Values estimated by a neural network for possibly hypothetical materials:

formula & symmetry & theory & remark & result \\
\hline
KCaTiTaN4 & P4/nmm & ML-r2SCAN & - & bulk modulus B 102 GPa \\
bcc Li (110)/B2 YAg (111) junction & - & ML-r²SCAN+rVV10 & this method failed a lab check & W_sep 1.55 J/m^2 \\
hexagonal ZnO (0001)A/cubic BAs (110) stack & - & ML-r²SCAN+rVV10 with HSE06 band edges & - & valence-band offset (ZnO minus BAs) -1.89 eV \\
TiMn2Si5 & I4/mmm & ML-r2SCAN & - & E_f -0.33 eV/atom \\
LuGa2AlO6 & C2/c & ML-r2SCAN & - & electronic dielectric permittivity εel (r2SCAN meta-GGA) 3.59 \\
Ir2PtInSn2 & F-43m & ML-r2SCAN & - & bulk modulus B 165 GPa \\
Ba4Ac2Bi2As2O15 & Cm & ML-r2SCAN & - & predicted energy gap 2.70 eV \\
Sr2Pt4AlP3 & P-4m2 & ML-r2SCAN & - & shear elastic modulus 40.5 GPa \\